ML-DFT-r2SCAN predicts that amorphous Ba0.45Te0.23Se0.32 (remark: a learned potential made the glass) has a static k value of 17.

ML-r²SCAN+rVV10 predicts that LaAlAg3Te3Se4 [Pm] has a predicted band gap of 0.0 eV.

ML-DFT-r2SCAN predicts that a (111)-oriented surface of Ru5Sc4Ti [P4/mmm] has a surface energy per unit area of 2.2 J m-2.

ML-r²SCAN+rVV10 predicts that Br2Cl5Mg2Rb3 [I4/mmm] has a me* of 0.4 m_e.

ML-DFT-r2SCAN predicts that a (001)-oriented surface of Ge2Hf3P [Immm] has a surface energy per unit area of 1.2 J m-2.

ML-r²SCAN with hybrid band edges predicts that a-Ti0.6Hf0.4O2 on a 1L WS2 substrate (remark: a learned potential made the glass; this method failed a lab check) has a conduction-band edge of the insulator above that of the semiconductor of 0.5 eV.

ML-DFT-r2SCAN predicts that MoN5W2 [Cmcm] has a predicted band gap of 0.0 eV.

ML-DFT-r2SCAN gives BaIn9Ir2 [P6/mmm] (remark: without LO-TO splitting) a top zone-centre optical mode of 239 cm^-1.